Surrogate-model predictions

Task: estimate the ML-estimated r2SCAN+rVV10 result for fcc Al(110)/cubic CrN(100) (remark: this method failed a lab check: work of separation).
Answer: work per unit area to separate the interface into two free surfaces 1.83 J/m2

Task: estimate the ML-estimated r2SCAN+rVV10 result for cubic TiCoSb(110)/tetragonal HfO2(100).
Answer: work per unit area to separate the interface into two free surfaces 1.63 J/m2

Task: estimate the ML-estimated r2SCAN+rVV10 result for hexagonal Zr(0001)/monoclinic NdCuS2(001) (remark: this method failed a lab check: work of separation).
Answer: work per unit area to separate the interface into two free surfaces 2.28 J/m2

Q: What does ML-estimated r2SCAN+rVV10 give for Pnma TiSi(001) on R-3m PdCoO2(0001)?
A: The work per unit area to separate the interface into two free surfaces is 4.86 J/m2.

Q: What does ML-estimated r2SCAN+rVV10 give for trigonal La2O2S(0001)/hexagonal CdS(10-10)?
A: The work per unit area to separate the interface into two free surfaces is 0.88 J/m2.

Q: What does ML-estimated r2SCAN+rVV10 give for orthorhombic Ru5Si3(010)/cubic PbS(111) (remark: this method failed a lab check: work of separation)?
A: The work per unit area to separate the interface into two free surfaces is 1.44 J/m2.

Task: estimate the ML-estimated r2SCAN+rVV10 result for P6/mmm ZrB2(10-11) on Fm-3m CoSi2(110).
Answer: work per unit area to separate the interface into two free surfaces 3.58 J/m2

Q: What does ML-estimated r2SCAN+rVV10 give for orthorhombic HfSi(001)/orthorhombic Zr3AlN(001)?
A: The work per unit area to separate the interface into two free surfaces is 2.82 J/m2.

Q: What does ML-estimated r2SCAN+rVV10 give for I4/m Ti5Se4(110) on Pm-3m HfIr3(100)?
A: The work per unit area to separate the interface into two free surfaces is 2.73 J/m2.

Task: estimate the ML-estimated r2SCAN+rVV10 result for trigonal CaCd2Sb2(01-11)/hexagonal BN(0001).
Answer: work per unit area to separate the interface into two free surfaces 0.17 J/m2

Task: estimate the ML-estimated r2SCAN+rVV10 result for orthorhombic Ca3GeO(121)/monoclinic Cu2SnS3(010).
Answer: work per unit area to separate the interface into two free surfaces 1.72 J/m2

Q: What does ML-estimated r2SCAN+rVV10 give for Pnma Pt2Ge3(100) on P4/mbm YB4(110)?
A: The work per unit area to separate the interface into two free surfaces is 3.07 J/m2.

Task: estimate the ML-estimated r2SCAN+rVV10 result for γ′-Cu3Al(021)/bcc W(110).
Answer: work per unit area to separate the interface into two free surfaces 3.94 J/m2

Q: What does ML-estimated r2SCAN+rVV10 give for orthorhombic SrSnO3(010)/tetragonal AgAlS2(101)?
A: The work per unit area to separate the interface into two free surfaces is 1.51 J/m2.

Task: estimate the ML-estimated r2SCAN+rVV10 result for Pm-3m ScAl3(110) on P42/mnm IrO2(110).
Answer: work per unit area to separate the interface into two free surfaces 4.08 J/m2

Task: estimate the ML-estimated r2SCAN+rVV10 result for orthorhombic YGe(001)/rhombohedral TlBiS2(0001) (remark: this method failed a lab check: work of separation).
Answer: work per unit area to separate the interface into two free surfaces 0.69 J/m2

Q: What does ML-estimated r2SCAN+rVV10 give for hexagonal Zr(0001)/tetragonal ZnGeAs2(101) (remark: this method failed a lab check: work of separation)?
A: The work per unit area to separate the interface into two free surfaces is 2.5 J/m2.

Task: estimate the ML-estimated r2SCAN+rVV10 result for trigonal NiTe2(0001)/hexagonal Hf5Ge3(0001).
Answer: work per unit area to separate the interface into two free surfaces 2.47 J/m2

Task: estimate the ML-estimated r2SCAN+rVV10 result for tetragonal HfO2(001)/fluorite ThO2(111).
Answer: work per unit area to separate the interface into two free surfaces 1.58 J/m2

Task: estimate the ML-estimated r2SCAN+rVV10 result for L10 MnPt(001)/hexagonal Ho(10-10).
Answer: work per unit area to separate the interface into two free surfaces 3.51 J/m2

Q: What does ML-estimated r2SCAN+rVV10 give for hexagonal TaB2(0001)/corundum-type Mg4Nb2O9(0001) (remark: this method failed a lab check: work of separation)?
A: The work per unit area to separate the interface into two free surfaces is 2.94 J/m2.

Q: What does ML-estimated r2SCAN+rVV10 give for hexagonal YB2(10-11)/cubic PbS(110) (remark: this method failed a lab check: work of separation)?
A: The work per unit area to separate the interface into two free surfaces is 1.66 J/m2.

Q: What does ML-estimated r2SCAN+rVV10 give for 6H SiC(0001)B/hexagonal AlN(0001)B?
A: The work per unit area to separate the interface into two free surfaces is 3.5 J/m2.

Q: What does ML-estimated r2SCAN+rVV10 give for P-31m CaSb2O6(10-12) on I4/mmm RbAgO(110)?
A: The work per unit area to separate the interface into two free surfaces is 0.81 J/m2.

Q: What does ML-estimated r2SCAN+rVV10 give for tetragonal CoGa3(100)/orthorhombic BaCeO3(010) (remark: this method failed a lab check: work of separation)?
A: The work per unit area to separate the interface into two free surfaces is 1.42 J/m2.

Q: What does ML-estimated r2SCAN+rVV10 give for fluorite-type NiSi2(111)/monoclinic NbTe2(20-1)?
A: The work per unit area to separate the interface into two free surfaces is 0.81 J/m2.

Q: What does ML-estimated r2SCAN+rVV10 give for cubic ScPd3(111)/tetragonal Cu2HgGeS4(103) (remark: this method failed a lab check: work of separation)?
A: The work per unit area to separate the interface into two free surfaces is 1.78 J/m2.

Task: estimate the ML-estimated r2SCAN+rVV10 result for P63/mmc Mo2GaC(0001) on R-3 MgTiO3(01-12) (remark: this method failed a lab check: work of separation).
Answer: work per unit area to separate the interface into two free surfaces 2.3 J/m2

Q: What does ML-estimated r2SCAN+rVV10 give for cubic LaPd3(111)/cubic Rb2TeCl6(111) (remark: this method failed a lab check: work of separation)?
A: The work per unit area to separate the interface into two free surfaces is 1.13 J/m2.

Task: estimate the ML-estimated r2SCAN+rVV10 result for δ-Ni2Si(001)/cubic Y2Ti2O7(110) (remark: this method failed a lab check: work of separation).
Answer: work per unit area to separate the interface into two free surfaces 1.65 J/m2

Q: What does ML-estimated r2SCAN+rVV10 give for trigonal CaMg2Sb2(0001)/rhombohedral RbTbS2(10-11)?
A: The work per unit area to separate the interface into two free surfaces is 0.51 J/m2.

Q: What does ML-estimated r2SCAN+rVV10 give for C15 ZrW2(100)/cubic CoSi2(111)?
A: The work per unit area to separate the interface into two free surfaces is 4.25 J/m2.